{"formula": "junction between β-Al0.75Ga1.25O3 and β-Al1.5Ga0.5O3, strained to β-Al1.5In0.5O3 (001)", "xc": "an ML model of a dielectric-dependent hybrid with spin–orbit coupling", "remark": "this method failed a lab check", "band offset VBM(first layer) − VBM(second layer) [eV]": 0.24}
{"formula": "Pd3Sn on top of InAlAs2 (001)", "xc": "ML-r2SCAN with HSE06 band edges", "remark": "this method failed a lab check", "Schottky barrier height for electrons [eV]": 0.62}
{"formula": "Ba3CdS4", "sg": "P-43m", "case": "interstitial Ba", "xc": "ML-hybrid DFT (HSE06)", "remark": "further charges may be stable", "transition level ε(1+/0) measured from the VBM [eV]": 2.89}
{"formula": "Tl2NpSnS4", "sg": "P2/m", "case": "(001) surface", "xc": "ML-r2SCAN+rVV10", "surface energy per unit area [J m-2]": 0.28}
{"formula": "amorphous Ta2O5/ZnO-doped HfO2 (10.5 mol% Ta2O5 and 4.4 mol% ZnO)", "xc": "ML-r2SCAN+rVV10", "remark": "a learned potential made the glass", "energy of formation ΔE_f [eV atom⁻¹]": -3.53}
{"formula": "amorphous SiO2/HfO2 with a mixed-oxide dipole layer (50% In, 50% Lu)", "xc": "ML-DFT (r2SCAN)", "remark": "a learned potential made the glass; this method failed a lab check; the HfO2 is largely crystalline", "threshold-voltage change (ΔV_TH) [V]": -0.171}
{"formula": "amorphous ZnO-ZrO2-MgO-HfO2 (28 mol% ZrO2, 23 mol% MgO and 16 mol% HfO2, balance ZnO)", "xc": "ML-DFT (r2SCAN)", "remark": "a learned potential made the glass", "ε(0)": 17.5}
{"formula": "Ta2Y", "sg": "I4/mcm, tetragonal", "xc": "ML-DFT (r2SCAN)", "shear modulus of elasticity [GPa]": 41.2}
{"formula": "junction between InAs0.1875P0.8125 and Al0.4375Ga0.5625As0.4375Sb0.5625, strained to InAs (001)", "xc": "ML-HSE06 with spin–orbit coupling", "remark": "this method failed a lab check", "band offset VBM(first layer) − VBM(second layer) [eV]": -0.48}
{"formula": "Rh3TlBaSe2", "sg": "R-3m", "case": "(01-15) surface", "xc": "ML-r2SCAN+rVV10", "surface energy per unit area [J m-2]": 0.92}
{"formula": "SiS2", "sg": "I-42d", "case": "N on S's site", "xc": "ML-DD-RSH-CAM", "remark": "further charges may be stable", "transition level ε(1+/0) measured from the VBM [eV]": 0.66}
{"formula": "Ra3Sn9Mo8O45 (100)", "sg": "Pbcn, orthorhombic", "xc": "ML-DFT (r2SCAN)", "surface energy per unit area [J m-2]": 0.65}
{"formula": "ZnPtO3", "sg": "R-3, rhombohedral", "xc": "ML-r2SCAN+rVV10, averaged at 300 K", "direction-averaged hole mass [m₀]": 2.61}
{"formula": "Fm-3m KCl(100) on P21/c ZnAs2(100)", "xc": "ML-r2SCAN+rVV10", "remark": "this method failed a lab check", "W_sep [J m-2]": 0.26}
{"formula": "Te2O5 (10-1)/GaAs (110) heterojunction", "xc": "ML-r2SCAN+rVV10 with HSE06 band edges", "band offset VBM(film) − VBM(substrate) [eV]": -2.57}
{"formula": "amorphous S61Ga29Sb10", "xc": "ML-r2SCAN+D3", "remark": "a learned potential made the glass", "per-atom formation energy [eV atom⁻¹]": -0.55}